{"formula": "Au (001) bonded to KMgF₃ (110)", "xc": "ML-r²SCAN+rVV10 with HSE06 band edges", "electron barrier [eV]": 4.15}
{"formula": "Cr (110) bonded to BaO (001)", "xc": "ML-r²SCAN+rVV10 with HSE06 band edges", "electron barrier [eV]": 0.50}
{"formula": "Ga(010) on LaAlO3(10−14) (rhombohedral perovskite structure)", "xc": "ML-r²SCAN+rVV10 with HSE06 band edges", "electron barrier [eV]": 1.44}
{"formula": "W (110) bonded to Na₂O (110)", "xc": "ML-r²SCAN+rVV10 with HSE06 band edges", "electron barrier [eV]": 0.03}
{"formula": "Pb(111) on La-ended La2SiO5(010) (X1 oxyorthosilicate structure)", "xc": "ML-r²SCAN+rVV10 with HSE06 band edges", "electron barrier [eV]": 2.42}
{"formula": "Mo (110) bonded to BeAl₂O₄ (101)", "xc": "ML-r²SCAN+rVV10 with HSE06 band edges", "electron barrier [eV]": 4.16}
{"formula": "Ir (111) bonded to zinc blende-structured BN (110)", "xc": "ML-r²SCAN+rVV10 with HSE06 band edges", "electron barrier [eV]": 3.31}
{"formula": "In (101) bonded to Zr-terminated SrZrO₃ (101)", "xc": "ML-r²SCAN+rVV10 with HSE06 band edges", "electron barrier [eV]": 1.62}